# ML estimates for possibly hypothetical materials

ML-HSE06 run on tetragonal NaCa4(AlO3)3 [I-4, #82] finished: predicted band gap = 5.55 eV
ML-HSE06 run on tetragonal AgCo2FeTe4 [I-42m, #121] finished: predicted band gap = 1.08 eV
ML-HSE06 run on orthorhombic Sr6Si4TeAs2S6 [Cmc2_1, #36] finished: predicted band gap = 1.56 eV
ML-HSE06 run on triclinic B24H40CoN2Ti2 [P-1, #2] finished: predicted band gap = 2.02 eV